Surrogate-model predictions

Within ML-HSE06, Cd substituting for Si in the first coordination shell of O on the Si sublattice in diamond cubic Si (Fd-3m) (remark: shallow levels aren't counted) is found to have a 0/-1 thermodynamic level below the CBM of 0.09 eV. Within ML-HSE06, a complex of a Sn_Al substitution and a nitrogen vacancy in wurtzite AlN (P63mc) (remark: shallow levels aren't counted) is found to have a -2/-3 transition level relative to the CBM (downward) of 0.22 eV. Within ML-predicted HSE06, the La_Ga-Li_Ga pair in beta-Ga2O3 (remark: shallow levels aren't counted) is found to have a +1/0 transition level relative to the CBM (downward) of 3.01 eV. Se at a site normally held by O paired with substitutional In on the Zr site at nearest-neighbour distance in baddeleyite (ZrO2) was studied in ML-HSE06 (remark: shallow levels aren't counted), where its transition level below conduction band (+1/-1) equals 3.3 eV. Within surrogate HSE06, Pd replacing a Si atom next to a C interstitial in 3C-SiC (remark: shallow levels aren't counted) is found to have a transition level below conduction band (+1/0) of 1.37 eV. The F_O-Zn_Ge complex in alpha-quartz GeO2 (P3121) was studied in ML-estimated HSE06 (remark: shallow levels aren't counted), where its depth of the 0/-1 level below the CBM equals 3.75 eV. Within surrogate HSE06, a single K atom replacing Ga directly beside the Ni interstitial in zinc-blende GaAs (remark: shallow levels aren't counted) is found to have an energy of the 0/-1 transition below the conduction band bottom of 0.68 eV. Within ML-estimated HSE06, substitutional Mg on the Mo sublattice paired with Y in place of one Mo atom in bulk 2H-MoS2 (remark: shallow levels aren't counted) is found to have a depth of the 0/-1 level below the CBM of 1.36 eV. Within ML-estimated HSE06, S substituting for C paired with an extra, interstitial Na atom in C (Fd-3m) (remark: shallow levels aren't counted) is found to have a charge transition level (0/-1) below the conduction band minimum of 0.47 eV. Within ML-HSE06, a complex of an extra, interstitial F atom and an In_i interstitial in zinc-blende InP (remark: shallow levels aren't counted) is found to have a depth of the +2/0 level below the CBM of 0.44 eV. Within surrogate HSE06, interstitial F directly beside the Na_i defect in zinc-blende SiGe (F-43m) (an ordered alloy) (remark: shallow levels aren't counted) is found to have a distance of the +2/0 level below the conduction band of 1.03 eV. A complex of Be replacing an Y atom and W at an Y site in bixbyite Y2O3 was studied in estimated HSE06 (remark: shallow levels aren't counted), where its ε(+3/+2) measured down from the conduction band edge equals 5.18 eV. The Si_In substitutional defect in the first coordination shell of a single Co interstitial in crystalline InGaZnO4, with Ga and Zn ordered in rows was studied in ML-HSE06 (remark: shallow levels aren't counted), where its charge transition level (+4/+3) below the conduction band minimum equals 2.89 eV. Substitutional Sb on the Sn site and the C_i defect on neighbouring sites in rutile SnO2 was studied in ML-HSE06 (remark: shallow levels aren't counted), where its E_C − ε(+3/+1) equals 0.68 eV. Within estimated HSE06, an empty Ga lattice site immediately neighbouring C at an interstitial site in wurtzite GaN (P63mc) (remark: shallow levels aren't counted) is found to have a transition level below conduction band (0/-1) of 1.39 eV. Within surrogate HSE06, As substituting for P paired with Zn on the Ga site in zinc-blende GaP (remark: shallow levels aren't counted) is found to have a transition level below conduction band (0/-1) of 2.12 eV. A nearest-neighbor pair of selenium at an oxygen site and scandium replacing an aluminum atom in α-Al2O3 was studied in ML-estimated HSE06 (remark: shallow levels aren't counted), where its CBM-referenced depth of ε(+3/+2) equals 7.55 eV. Within ML-estimated HSE06, the Nb_Si-Na_i complex in α-quartz SiO2 (P3221) (remark: shallow levels aren't counted) is found to have a 0/-2 transition level relative to the CBM (downward) of 0.4 eV. A nearest-neighbor pair of S on the Se site and Na replacing a W atom in 2H-WSe2 was studied in ML-predicted HSE06 (remark: shallow levels aren't counted), where its transition level below conduction band (-1/-2) equals 0.6 eV. Be on B's site next to Ga on B's site in c-BN was studied in ML-HSE06 (remark: shallow levels aren't counted), where its 0/-1 thermodynamic level below the CBM equals 5.36 eV. Within surrogate HSE06, N occupying one As site paired with an interstitial Co atom at nearest-neighbour distance in zinc-blende BAs (remark: shallow levels aren't counted) is found to have a CBM-referenced depth of ε(+1/0) of 0.92 eV. The nearest-neighbour configuration of the W-on-Ti substitution and As at a site normally held by Ti in anatase TiO2 was studied in ML-estimated HSE06 (remark: shallow levels aren't counted), where its distance of the +2/0 level below the conduction band equals 0.41 eV. Within ML-predicted HSE06, Fe substituting for Ce in the first coordination shell of Ga on the Ce sublattice in ceria (CeO2) (remark: shallow levels aren't counted) is found to have an energy of the +3/+2 transition below the conduction band bottom of 3.16 eV. Se substituting for S with Hf substituting for W as its nearest neighbour in 2H-WS2 was studied in ML-HSE06 (remark: shallow levels aren't counted), where its -1/-2 level below the conduction band minimum equals 0.91 eV. Within ML-predicted HSE06, the nearest-neighbour pair of the N_i defect and N substituting for O in monoclinic HfO2 (P21/c) (remark: shallow levels aren't counted) is found to have a transition level below conduction band (0/-2) of 2.34 eV. A complex of the Ti_Si substitutional defect and the Zn_Si substitutional defect at nearest-neighbour separation in β-Si3N4 was studied in ML-predicted HSE06 (remark: shallow levels aren't counted), where its transition level below conduction band (0/-1) equals 4.98 eV. A single Cu atom replacing In paired with a single Sn atom replacing In at nearest-neighbour distance in In0.5Ga0.5As, with In and Ga in alternate (001) planes (the real alloy is mostly random) was studied in surrogate HSE06 (remark: shallow levels aren't counted), where its ε(0/-1) measured down from the conduction band edge equals 0.54 eV. Y occupying one Ti site as a nearest neighbour of the Ni_i defect in tetragonal SrTiO3 (I4/mcm) was studied in ML-HSE06 (remark: shallow levels aren't counted), where its depth of the +1/0 level below the CBM equals 1.47 eV.